Machine-learning estimates, not calculations

| crystal | method | remark | result |
|---|---|---|---|
| Pd (110)/HoRh (110) stack | ML-predicted r²SCAN+rVV10 | - | interface separation energy 3.9 J m⁻² |
| Co2MnSi (211)/BiOCl (001) stack | ML-predicted r²SCAN+rVV10 | this method failed a lab check: work of separation | interface separation energy 0.58 J m⁻² |
| YTaO4 (001)/rhombohedral Al2O3 (11-23) stack | ML-predicted r²SCAN+rVV10 | - | interface separation energy 1.57 J m⁻² |
| TiO (201)/Bi (0001) stack | ML-predicted r²SCAN+rVV10 | - | interface separation energy 1.4 J m⁻² |
| TaSb2 (20-1)/Mg2Ge (110) stack | ML-predicted r²SCAN+rVV10 | this method failed a lab check: work of separation | interface separation energy 1.19 J m⁻² |
| Ti-ended Ti2SnC (0001) covered by Sr (001) | ML-predicted r²SCAN+rVV10 | this method has passed no lab check, and failed one on pairs that react | work of interfacial separation per unit area 1.61 J m⁻² |
| tetragonal YSi2 (101)/Ni2In3 (0001) stack | ML-predicted r²SCAN+rVV10 | - | interface separation energy 2.19 J m⁻² |
| SrO (100)/K2HgO2 (001) stack | ML-predicted r²SCAN+rVV10 | - | interface separation energy 0.26 J m⁻² |
| ZrW2 (110)/Cu6Sn5 (001) stack | ML-predicted r²SCAN+rVV10 | - | interface separation energy 3.83 J m⁻² |
| MgSb2O6 (100)/BaMg2Sb2 (10-11) stack | ML-predicted r²SCAN+rVV10 | - | interface separation energy 0.96 J m⁻² |
| Sb2Te (0001)/K2Se3 (110) stack | ML-predicted r²SCAN+rVV10 | this method failed a lab check: work of separation | interface separation energy 0.26 J m⁻² |
| Lu2O3 (100)/MgS (100) stack | ML-predicted r²SCAN+rVV10 | - | interface separation energy 0.95 J m⁻² |
| ZrH2 (112)/Mo3Al2C (100) stack | ML-predicted r²SCAN+rVV10 | - | interface separation energy 3.18 J m⁻² |
| P-4m2 Si3Ge(112) [diamond structure (110)] on P2/c GdTaO4(001) | ML-predicted r²SCAN+rVV10 | - | interface separation energy 1.24 J m⁻² |
| TmAu (110)/SrSe (100) stack | ML-predicted r²SCAN+rVV10 | this method failed a lab check: work of separation | interface separation energy 0.85 J m⁻² |
| R-3m RbLuO2(10-14) on Cmcm KCuO2(110) | ML-predicted r²SCAN+rVV10 | - | interface separation energy 0.52 J m⁻² |
| Co2MnSn (111)/Cu2CdSiS4 (010) stack | ML-predicted r²SCAN+rVV10 | this method failed a lab check: work of separation | interface separation energy 1.94 J m⁻² |
| MgB-ended MgB2 (10−14) covered by Au (111) | ML-predicted r²SCAN+rVV10 | this method has passed no lab check, and failed one on pairs that react | work of interfacial separation per unit area 2.4 J m⁻² |
| CaAg (010)/PbI2 (0001) [4H polytype] stack | ML-predicted r²SCAN+rVV10 | this method failed a lab check: work of separation | interface separation energy 0.72 J m⁻² |
| Pnma IrGe(001) on Pm-3m ScPt3(100) | ML-predicted r²SCAN+rVV10 | - | interface separation energy 3.3 J m⁻² |
| TiC (100)/ZrSi (111) stack | ML-predicted r²SCAN+rVV10 | - | interface separation energy 2.04 J m⁻² |
| Ca2SnO4 (010)/BaSnO3 (110) stack | ML-predicted r²SCAN+rVV10 | - | interface separation energy 1.87 J m⁻² |